Approximate values from a learned model for real and hypothetical materials

In0.81Hf0.17Pb0.02O1.58 glass | ML-r²SCAN (remark: a learned potential made the glass) | static dielectric constant ε_0 17.4
non-crystalline Ba0.89Sn0.06In0.05 | ML-r2SCAN+rVV10 (remark: a learned potential made the glass) | Young's modulus 16.8 GPa
interface between Cr(110) and Li2CO3(001) | ML-r2SCAN+rVV10 (remark: this method failed a lab check) | ideal work of separation 0.50 J/m2
Sr3Mg7Zn7Pd (space group P-62m) | ML-r²SCAN | bulk modulus K 43.5 GPa
Ba2TiSiP4 (space group C2/c), (010) surface | ML-r²SCAN | surface energy per unit area 0.59 J/m2
VNi3 on top of GaN(0001) | ML-r²SCAN | interface energy per unit area 1.99 J/m2
CaHfxSn1−xO3 (x = 0.75)–SrHfxTi1−xO3 (x = 0.25) heterointerface, strained to SrTiO3 (001) | an ML model of a dielectric-dependent hybrid + SOC (remark: this method failed a lab check) | E_v(CaHf0.75Sn0.25O3) - E_v(SrHf0.25Ti0.75O3) -0.50 eV
K2UMoO6 (space group I4/mmm) | ML-r2SCAN+U | m_e* 2.00 m_e